| crystal | symmetry | method | result |
|---|---|---|---|
| RbPbVS4 | P21/m | ML-r2SCAN+rVV10 shifted to the HSE06 gap | onset of direct absorption at 1 per μm 2.58 eV |
| Rb5BiMo4O16 | C2/c | ML-r2SCAN with spin–orbit coupling | conduction spin splitting 0.0 meV |
| Ba2AlGe3 | Pmm2 | ML-r2SCAN meta-GGA | reflectance (633 nm) 35.0 % |
| C6H20N6O8Pt | P-1 | ML-r2SCAN+rVV10 | universal anisotropy index 3.6 |
| Fe3RhCu2 | Cmmm | ML-r2SCAN meta-GGA | permittivity at 633 nm (ε1) -6.6 |
| In6Bi2Te9S3 | P1 | ML-r2SCAN+rVV10 | elastic constant (C13) 12 GPa |
| VPd9Al2 | P4/mmm | ML-r2SCAN meta-GGA | mean phonon frequency 166 cm-1 |
| LiP7 | I41/acd | ML-r2SCAN shifted to the HSE06 gap | refractive index at 589 nm (across c) 3.09 |